# ML estimates for real and hypothetical materials (not first-principles results)

With ML-hybrid DFT (HSE06), we obtain for orthorhombic BaLu2NiO5 in #71 an optical dielectric constant of 4.1.